Estimated by a model fitted to DFT

crystal	theory	remark	work of separation [J/m²]
Os(0001)/ThO2(110) interface	ML-r²SCAN+rVV10	this method failed a lab check: a work of adhesion's change between two substrates	1.11